ML estimates for real and hypothetical materials:

Q: What does ML-DFT-r2SCAN give for melt-quenched amorphous W36Mo31B25Ti8 (remark: a learned potential made the glass; the modulus is about 15% above a fully relaxed glass's)?
A: The Young's modulus is 237 GPa.

Task: estimate the ML-DFT-r2SCAN result for AsO24P3Sn4Tl4 in P312.
Answer: shear modulus 47 GPa